We used a machine-learned model to estimate what the named method would give for every value below; these are not calculations or measurements. Some random noise has been added.

Within surrogate r2SCAN, the interface segregation energy (referenced to the dopant inside the semiconductor, negative if the best interface site attracts it) for As on a host lattice site at the Ge(111) face beneath a layer of PdGe (MnP type) (remark: an idealized interface) comes to -1.28 eV.
Turning to one Ti atom in an interstitial position placed at the amorphous HfO2-on-Si(001) interface (remark: an idealized interface; a learned potential made the glass), the surrogate r2SCAN bulk-to-interface segregation energy amounts to -1.0 eV.
Density functional theory with surrogate r2SCAN puts the segregation energy for vanadium at an interstitial site placed at the Pb-on-SiGe(110) interface (remark: an idealized interface) at -0.9 eV.
Next is anatase TiO2 with a single Ag interstitial sitting right next to a single Ni interstitial (remark: all defects neutral), where surrogate HSE06 puts the defect-defect binding energy at 0.3 eV.
Checked the surrogate HSE06 defect-defect binding energy for a defect pair in CeO2 with the As-on-Ce substitution next to an interstitial Pt atom (remark: all defects neutral) and got 3.73 eV.
With surrogate HSE06, the defect binding energy (pair and separate parts all uncharged, positive means bound) for the nearest-neighbour pair of substitutional Ta on the Si site and the P-on-Si substitution in SiC (F-43m) is 0.7 eV.
Surrogate r2SCAN | Cu(111) in contact with rhombohedral trifluoride-type AlF3(01-12) across an interface containing S at an areal density of 4.2 nm^-2 (remark: not checked against measurements) | impurity-modified work of separation | 0.6 J/m²
For substitutional Cr and Cl occupying one Ge site side by side in Ge, the surrogate HSE06 pairing energy (isolated neutral defects minus neutral pair, positive if bound) is 1.6 eV.
With exchange and correlation described by surrogate HSE06, the binding energy (separated minus paired, all defects neutral) for WS2 (P63/mmc) with As at a site normally held by W sitting right next to Re occupying one W site is about 1.1 eV.
The surrogate HSE06 functional places the neutral-state binding energy for the first-neighbour pair formed by an extra Pd atom between lattice sites and the Pd_i defect in ZnS at about 1.69 eV.
The value we adopt for the surrogate r2SCAN impurity-modified work of separation of Pt(111) on Pt-ended PtCoO2(0001) (delafossite structure) with O at 10.4 atoms per nm² trapped beneath the film (remark: not checked against measurements) is 2.0 J/m².
For a system consisting of monolayer WSe2 with substitutional Cl on the Se site sitting right next to an added Zn atom on top of the layer, the surrogate HSE06 neutral-pair binding energy is about 2.7 eV.
What does surrogate r2SCAN give for the best-site segregation energy (interface minus semiconductor interior) of substitutional C at the V3Ge/Si(111) interface (remark: an idealized interface)? -1.5 eV.
For the work of separation (relaxed separated slabs minus the joined interface, per unit area, with the impurity on its preferred side) for Ag(001) on W-ended tungsten carbide-type WC(0001) with 1.3e15 atoms/cm² of Cl trapped beneath the film (remark: this method has passed no lab check, and failed one on pairs that react), the surrogate r2SCAN+rVV10 value is 1.2 J/m2.
The surrogate HSE06 neutral complex binding energy for one Ni atom in an interstitial position immediately neighbouring interstitial Pt in SiGe, ordered as zinc blende (the real alloy is random) is 0.68 eV.
As for the vanadium interstitial at the junction of Ga and Si(001) (remark: an idealized interface), the interfacial segregation energy (energy at the preferred interface site, taking the semiconductor interior as zero) with surrogate r2SCAN comes out at about -1.8 eV.
For reference, the surrogate HSE06 pair binding energy (energy of the isolated neutral defects minus that of the neutral pair) for Ge occupying one Si site and a single Cr interstitial on neighbouring sites in Si3N4 is 0.76 eV.
